Formula & Symmetry & Theory & Result \\
\hline
Nb5Tl2Te2 & P4/mmm & ML-r2SCAN meta-GGA & room-temperature resistivity 79 μΩ·cm \\
CsBiSb2Se7 & C2 & ML-r²SCAN+rVV10 & m_e* 0.47 m0 \\